Machine-learning estimates for real and hypothetical materials (not first-principles results):

[ML-r²SCAN] Te₂O₃(011̄2) surface in R3̄c: WF = 4.4 eV
[ML-r²SCAN] VBi₄C₃(011̄5) surface in R3̄m: WF = 3.9 eV
[ML-r²SCAN] CoIr₃Os₃Au₉(112̄0) surface in P3̄m1: WF = 5.2 eV
[ML-r2SCAN+rVV10] Cu₈As₃Se(100) surface in Pmma: WF = 5.0 eV
[ML-r2SCAN+rVV10] SrZnSbP(112) surface in P4/nmm: WF = 3.6 eV
[ML-r²SCAN] Ta2Al5 in P2/m, (111) surface: WF = 4.4 eV
[ML-r2SCAN+rVV10] BaPdBi in P-6m2, (0001) surface: WF = 1.5 eV
[ML-r2SCAN+rVV10] Ti₃Al₂(112̄0) surface in R3̄m: WF = 4.4 eV
[ML-r²SCAN] Y₄ZnN₃(101̄2) surface in P6₃/mmc: WF = 2.7 eV
[ML-r²SCAN] Ge₆S₅(101̄) surface in C2/m: WF = 4.7 eV
[ML-r²SCAN] ScTcGe₂(103) surface in Immm: WF = 4.1 eV
[ML-r²SCAN] PbTiO2 in P2/m, (011) surface: WF = 3.8 eV